Estimated by a model fitted to DFT

ML-r2SCAN+rVV10 run on Fm-3m Ir(111) on P4/nmm TmOI(001) (remark: this method failed a lab check: work of separation) finished: work of separation = 0.63 J/m²
ML-r2SCAN+rVV10 run on Ir₂Si (001) covered by MgAg (100) finished: work of separation = 3.01 J/m²